ML estimates:

crystal	symmetry	case	functional	result
tetragonal Ca2FeLiS2	P42/mnm, No. 136	(101)-oriented surface	ML-r²SCAN	ionization potential 2.8 eV
Cs2RbAg2InS4	P21/c	temperature: 300	ML-r²SCAN+rVV10	mean lattice thermal conductivity with one isotope of each element at 300 K by the Boltzmann equation in r2SCAN 0.32 W/(m K)